Estimates, from a fitted model

# ML-estimated atomic volume [Å³]
I₆Rb₂Sn₀.₉Ti₀.₁ | 43
Ti₃Fe₂O | 12.5
SmHg₂ | 24
Nd₂Be₂GeSe₇ | 23
DyCu₂O₁₀ | 14.4
Mn2Sc3Si3H3O14 | 10.6
Sr₂TbH₇ | 12.9
AgC₆O₂N₄H₅S | 11.6
SmAl₂BRu₂ | 15.7
Na₃LaS₃ | 24
V₂Zn₃WPb₃O₁₄ | 14.5
CsIn₃O₅ | 15.6
GaH2Rh4C3Br2 | 15.1
Pr₈Co₇Cl₇ | 23
NaMnH4P2Cl0.99Br0.01O6 | 12.1
Sb₄Cl₇ [R3̄m] | 30
KAlIr₂O₆ | 12.6
ErIrGe | 18.2
TlC₄Al₄H₂ | 12.4
DySi₂Pd | 17.5
TmTa₂Ir | 18.9
K2BiAsSO8 | 15.3
AgScZrS₄ | 22
Ba₂BIN₂ | 27